Read every value below as a machine-learned estimate of what the stated method would give, not as a calculation or measurement. Some random noise has been added.

Property: relaxed separation work; system: a film of Rh(001) on rutile-type IrO2(100) with C at 4.7 atoms per nm² at the interface (remark: this method has passed no lab check, and failed one on pairs that react); estimated r2SCAN+rVV10 value: 2.3 J/m².
Based on estimated HSE06, the binding energy (separated minus paired, all defects neutral) for the defect formed when an empty Zn lattice site captures the Au_i defect in InGaZnO4 is estimated at 4.4 eV.
The value we adopt for the estimated r2SCAN interface segregation energy of an interstitial C atom placed at the Gd3Si5-on-SiGe(110) interface (remark: an idealized interface) is -3.2 eV.
Next is a film of CoAl(110) on Co-ended CoSi(111) (FeSi structure) with O impurities at 4.5e14 cm⁻² at the interface (remark: not checked against measurements), where estimated r2SCAN puts the work of adhesion (energy per area to part the interface into relaxed surfaces, leaving the impurity where the energy is lower) at about 1.7 J/m2.
Here the association energy (energy released on pairing, with all species neutral) for BN (F-43m) with one Pt atom in an interstitial position sitting right next to a single Zn interstitial is given by estimated HSE06 as 2.1 eV.
Estimated HSE06 pair binding strength (energy by which the neutral pair lies below its separate neutral constituents) for the nearest-neighbour pair of one Re atom in place of a host Zr atom and Na at a site normally held by Zr in zircon, ZrSiO4: 3.6 eV.
The entry for a single In atom replacing Si at the boundary between Si(110) and a film of Pd2Ga (relaxed from COD 8102983) (remark: an idealized interface) records the estimated r2SCAN interface segregation energy as -1.75 eV.
According to estimated r2SCAN, the interfacial segregation energy (energy at the preferred interface site, taking the semiconductor interior as zero) for an extra B atom between lattice sites sitting between the Y5Sn3 film and the Si(001) surface (remark: an idealized interface) equals about -3.31 eV.
Estimated r2SCAN+rVV10 interfacial work of separation (both surfaces relaxed, impurity retained by the one that binds it more strongly) for CuAl2-type W2B(101) coated with Sr(111), with Mn at 10.7 atoms per nm² at the boundary (remark: this method has passed no lab check, and failed one on pairs that react): 2.4 J/m2.
Q: What is the estimated r2SCAN segregation energy (energy change on moving the dopant from inside the semiconductor to its most stable interface site) for Zn at an interstitial site at the boundary between Ge(001) and a film of amorphous Zr0.8Sc0.2O1.9 (remark: an idealized interface; a learned potential made the glass)? A: about -2.3 eV.
With estimated HSE06, the incremental binding energy (separate cluster and interstitial minus the combined complex, all neutral) for the complex formed when an interstitial Na atom joins a cluster of one In substituted next to a vacancy in silicon is 1.6 eV.
Estimated r2SCAN | Au(111) on NbC(110) (rock salt structure) with Cl at 0.85 monolayer coverage trapped beneath the film (remark: not checked against measurements) | relaxed work of separation | 0.5 J/m²
The estimated r2SCAN segregation energy (negative when the best interface site is more stable than a site inside the semiconductor) for the Al_i defect at the buried interface of Pb (fcc)-covered Si(110) (remark: an idealized interface) is -2.2 eV.
With the estimated r2SCAN functional, the segregation energy (energy change on moving the dopant from inside the semiconductor to its most stable interface site) for the TiCu2Al (relaxed from COD 1541231)/Si(111) heterointerface hosting the Se_Si substitutional defect (remark: an idealized interface) works out to -2.6 eV.
Result for Cu(111) on Mo2N(001) (anti-anatase structure) with 3.7 atoms of B per square nanometre where the two meet (remark: this method has passed no lab check, and failed one on pairs that react), estimated r2SCAN+rVV10 level, work of separation (relaxed separated slabs minus the joined interface, per unit area, with the impurity on its preferred side): 3.1 J/m2.
Entry for the Cu_i defect at the interface of Si(111) with an overlayer of Hf3Si2 (remark: an idealized interface): estimated r2SCAN bulk-to-interface transfer energy (dopant energy at the best interface site minus that in the semiconductor) = -2.13 eV.
The entry for one Cu atom in place of a host Ge atom and a single Al interstitial in adjacent positions in the germanium lattice (remark: all defects neutral) records the estimated HSE06 defect-pair binding energy as about 2.4 eV.
Method: estimated r2SCAN; property: interfacial dopant segregation energy; structure: a single Nb interstitial at the interface of CrGe (FeSi type) on Si(111) (remark: an idealized interface); value: about -1.52 eV.
